Ag3Au5In (C2/m, monoclinic) by ML-r2SCAN meta-GGA -> ΔH_f -0.09 eV/atom
Rb2O (100) on Rb2Te (111) by ML-r²SCAN+rVV10 (remark: this method failed a lab check) -> work of separation 0.41 J m-2
PdSO3 (C2/m, monoclinic), Va_Pd by ML-r²SCAN+rVV10 with HSE06 band edges (remark: further charges may be stable) -> acceptor ionization energy (−/0) 0.48 eV
monolayer ZrS2 on NbSe2 by ML-r²SCAN+rVV10 with HSE06 band edges (remark: this method failed a lab check) -> n-type Schottky barrier 0.69 eV
non-crystalline Si6Sb16S78 by an ML model of a learned potential -> density 2.77 g cm⁻³
Bi3MoO6Cl3 (C2/m, monoclinic) by ML-HSE06 hybrid DFT -> ΔH_f -1.41 eV/atom
TiB2 (10-12)/NiSi3P4 (100), fit 2 by ML-r²SCAN+rVV10 with HSE06 band edges (remark: this method failed a lab check) -> n-type Schottky barrier 0.54 eV
C2/m Ga2O3(100) on Pm-3m LaAlO3(110) by ML-r²SCAN+rVV10 with HSE06 band edges -> VBO (Ga2O3 − LaAlO3) 0.00 eV